Machine-learning estimates, not calculations

formula, theory, work of interfacial separation [J m⁻²]
tetragonal Nb3B2(100) with a hexagonal ZrB2(0001) overlayer, estimated r²SCAN+rVV10, 5.35